Estimates, from a fitted model

# ML-estimated formation enthalpy [eV per atom]; ML-estimated bulk modulus [gigapascals]; ML-estimated coefficient of thermal conductivity [W/(cm K)]
Li2PtBr6 -1.01 18.6 0.0108
Cd0.28Ca0.72O -2.75 121 0.066
HfAl0.24Zn2.76 -0.31 110 0.237
Ga2H18S3O21 [R-3, #148] -1.34 28.5 0.0133
Ru3P -0.32 268 0.088
NbIn3 -0.09 93 0.054
K2Tb [Pnma, #62] 0.15 7.1 0.128
Ni2C2 0.16 222 0.325
TmNbO4 (thulium niobate) -3.46 177 0.0290
P0.97N0.03I3 -0.12 7.9 0.0078
MnGaCu2 -0.12 108 0.475
CaF3 -3.22 57 0.0283
RuBi2 0.08 87 0.0387
Ni3O4 -1.12 168 0.102
Pd7Ni -0.02 191 0.70
Zr5Au3 -0.47 130 0.154